{"formula": "Bi2Se3 bilayer (space group No. 2)", "xc": "ML-r2SCAN+rVV10", "remark": "this method failed a lab check", "interlayer separation energy [J m⁻²]": 0.287}
{"formula": "BL CrNiSe4", "xc": "ML-r2SCAN+rVV10", "remark": "this method failed a lab check", "interlayer separation energy [J m⁻²]": 0.430}
{"formula": "BL TiNbS4", "xc": "ML-r2SCAN+rVV10", "remark": "this method failed a lab check", "interlayer separation energy [J m⁻²]": 0.349}
{"formula": "BL AgC2N2H2Te2Cl", "xc": "ML-r2SCAN+rVV10", "remark": "this method failed a lab check", "interlayer separation energy [J m⁻²]": 0.336}
{"formula": "bilayer Hf2SbTe2", "xc": "ML-r2SCAN+rVV10", "remark": "this method failed a lab check", "interlayer separation energy [J m⁻²]": 0.363}
{"formula": "BL Zn(SH)2", "xc": "ML-r2SCAN+rVV10", "remark": "this method failed a lab check", "interlayer separation energy [J m⁻²]": 0.317}
{"formula": "BL CuCN2H3", "xc": "ML-r2SCAN+rVV10", "remark": "this method failed a lab check", "interlayer separation energy [J m⁻²]": 0.352}
{"formula": "BL MgIn2Se4", "xc": "ML-r2SCAN+rVV10", "remark": "this method failed a lab check", "interlayer separation energy [J m⁻²]": 0.256}
{"formula": "BL Ti2AsS2", "xc": "ML-r2SCAN+rVV10", "remark": "this method failed a lab check", "interlayer separation energy [J m⁻²]": 0.370}
{"formula": "BL TaTe3", "xc": "ML-r2SCAN+rVV10", "remark": "this method failed a lab check", "interlayer separation energy [J m⁻²]": 0.404}
{"formula": "BL La2SeI2", "xc": "ML-r2SCAN+rVV10", "remark": "this method failed a lab check", "interlayer separation energy [J m⁻²]": 0.206}
{"formula": "BL LuInTe3", "xc": "ML-r2SCAN+rVV10", "remark": "this method failed a lab check", "interlayer separation energy [J m⁻²]": 0.255}
{"formula": "BL ZrVSe4", "xc": "ML-r2SCAN+rVV10", "remark": "this method failed a lab check", "interlayer separation energy [J m⁻²]": 0.333}
{"formula": "bilayer MnS", "xc": "ML-r2SCAN+rVV10", "remark": "this method failed a lab check", "interlayer separation energy [J m⁻²]": 0.381}
{"formula": "BL GeSbSe", "xc": "ML-r2SCAN+rVV10", "remark": "this method failed a lab check", "interlayer separation energy [J m⁻²]": 0.292}
{"formula": "bilayer VSeF3", "xc": "ML-r2SCAN+rVV10", "remark": "this method failed a lab check", "interlayer separation energy [J m⁻²]": 0.273}